Approximate values from a learned model for known or invented materials.

At the ML-r²SCAN+rVV10 level, P6/mmm NbB2(11-20) on F-43m InP(100) shows a shortest film–substrate distance of 2.07 Å.
At the ML-DFT-r2SCAN level, low-temperature Li3AsO4 shows a m_pol (holes) of 12.5 m_e.
According to ML-r²SCAN+rVV10, BaGaSb [P3m1] has a second-order elastic constant C12 of 24 GPa.
At the ML-r²SCAN shifted to the HSE06 gap level, SrBiCoTiO6 [P4mm] shows a long-wavelength index of refraction of 2.35.